## tetragonal K$_{2}$HgO$_{2}$ in I4/mmm, (211) face
ML-r²SCAN results
surface energy: 0.31 J/m²

## monoclinic Nb$_{9}$Ag$_{2}$BiO$_{25}$ in Cc
ML-r²SCAN results
remark: without LO-TO splitting
ω$_{max}$(Γ): 952 cm^-1

## hexagonal C(0001)/tetragonal NaMgAs(001) interface
ML-r2SCAN+rVV10 results
remark: this method failed a lab check
work of interfacial separation: 0.33 J/m²

## Fm-3m Al(100) on P42/mnm SnO2(100)
ML-r2SCAN+rVV10 results
remark: this method failed a lab check
work of interfacial separation: 2.86 J/m²

## amorphous B53Al47 oxide
ML-r2SCAN with HSE06's shift results
remark: a learned potential made the glass; this method failed a lab check
estimated optical gap E$_{opt}$ from Tauc extrapolation: 6.80 eV

## CoO bilayer
ML-r2SCAN+rVV10 results
remark: this method failed a lab check
interlayer separation energy: 0.466 J/m²

## La3Gd5O12 in Ia-3d
ML-r2SCAN, quasi-harmonic to first order results
average linear CTE at room temperature (r2SCAN): 8.4 10⁻⁶/K

## trigonal SnSe$_{2}$(0001)/cubic CdS(110) interface
ML-r2SCAN+rVV10 results
remark: this method failed a lab check
work of interfacial separation: 0.25 J/m²